Estimated by a model fitted to DFT

Calculations on Se at a site normally held by O immediately neighbouring Al substituting for Hf in monoclinic HfO2 with estimated HSE06 yield a charge-conserving binding energy for Al_Hf(-1) + Se_O(+6) → Al_Hf–Se_O(+5) of 3.87 eV.
With ML-predicted HSE06, we obtain for the Be_Si-Ca_Si pair in β-Si3N4 a binding energy (positive if they attract) (Fermi level at the valence band's top) of 2.16 eV.
Calculations on a K_Zr substitution paired with a Sr_Zr substitution in monoclinic ZrO2 (P21/c) with surrogate HSE06 yield an equilibrium binding energy at the host's own trapped hole's level of 1.21 eV.
With surrogate HSE06, we obtain for substitutional Mo on the Zn site and one Mg atom in place of a host Zn atom side by side in cubic ZnTe an equilibrium binding energy at mid-gap of 0.11 eV.
Calculations on interstitial C next to interstitial Ni in c-Si with ML-predicted HSE06 yield a complex binding energy, C_i(0) + Ni_i(0) → C_i–Ni_i(0) of 0.88 eV.
With surrogate HSE06, we obtain for interstitial Li next to interstitial O in 4H-SiC (P63mc) a charge-conserving binding energy for Li_i(+1) + O_i(-2) → Li_i–O_i(-1) of 1.77 eV.
Calculations on a missing O atom next to a Li interstitial in θ-Al2O3 with estimated HSE06 yield a binding energy (positive if they attract) (between neutral defects) of 1.71 eV.
Calculations on the nearest-neighbour pair of the P_O substitutional defect and substitutional Mg on the Si site in hafnon, HfSiO4 with ML-predicted HSE06 yield a fixed-charge binding energy for Mg_Si(-1) + P_O(+3) → Mg_Si–P_O(+2) of 4.81 eV.
With surrogate HSE06, we obtain for Sn on C's site next to interstitial O in diamond an energy lowering upon pairing, Sn_C(0) + O_i(0) → Sn_C–O_i(0) of 0.55 eV.
With ML-estimated HSE06, we obtain for a complex of one Be atom in an interstitial position and a single O interstitial at nearest-neighbour separation in α-quartz SiO2 a fixed-charge binding energy for Be_i(+2) + O_i(0) → Be_i–O_i(+2) of 0.62 eV.
Calculations on the I_N-I_N pair in wurtzite GaN with ML-estimated HSE06 yield an equilibrium binding energy at the valence band's top of -1.43 eV.
With estimated HSE06, we obtain for the Hf_Y-N_i complex in bixbyite Y2O3 a binding energy of the complex formed via Hf_Y(+1) + N_i(-2) → Hf_Y–N_i(-1) of 1 eV.
With ML-predicted HSE06, we obtain for interstitial H next to interstitial Ni in tetragonal GeO2 an energy released by the reaction H_i(+1) + Ni_i(+2) → H_i–Ni_i(+3) of -0.59 eV.
Calculations on a sodium atom occupying a gallium site beside an Al_Ga substitution in β-Ga2O3 with ML-HSE06 yield a binding energy (positive if they attract) (Al_Ga(0) + Na_Ga(0) → Al_Ga–Na_Ga(0)) of 0.1 eV.
With ML-predicted HSE06, we obtain for the As_S-Mn_W pair in 2H-WS2 (P63/mmc) a binding energy at E_F = the valence band's top of 0.43 eV.
With ML-estimated HSE06, we obtain for a complex of an Al_Sn substitution and arsenic replacing an oxygen atom in rutile SnO2 an energy gain upon Al_Sn(0) + As_O(+5) → Al_Sn–As_O(+5) of 2.84 eV.